Neither calculated nor measured, every value below is a machine-learned model's estimate of what the named method would find. Some random noise has been added.

Result for the vacancy–La complex (VO–LaGe) in α-quartz GeO2 (No. 152), ML-estimated HSE06 hybrid DFT level, binding energy of the complex (neutral pair from neutral constituents, energy cost of separating the pair): 4.39 eV.
The ML-estimated r2SCAN meta-GGA value of the interface segregation energy (referenced to the dopant inside the semiconductor, negative if the best interface site attracts it) for Zr5Ge3 on Si(110) with the Ni_i defect at the interface (remark: an idealized interface) is -2.2 eV.
The binding energy (positive if they attract) (between neutral defects) that ML-estimated HSE06 hybrid DFT assigns to As on Si's site next to La on Si's site in diamond cubic Si (Fd-3m) is 2.56 eV.
The ML-estimated r2SCAN+rVV10 functional places the separation energy per unit area (after relaxation, impurity kept on the side that minimizes the energy) for the Ni(001)/Y2SiO5(001) stack with a sheet density of 4.1e14 B atoms per cm² between the layers (remark: this method failed a lab check: a work of adhesion's change between two substrates) at about 1.7 J m-2.
Evaluating the relaxed film-substrate work of separation for Zn(0001) on Li2O(110) with 8.5e14 N atoms per square centimetre where the two meet (remark: not checked against measurements) with ML-estimated r2SCAN meta-GGA gives 0.23 J m-2.
